1. Hf2Al3Sn3Pd8 [P-3m1]: ML-DFT-r2SCAN bulk over shear modulus 3.19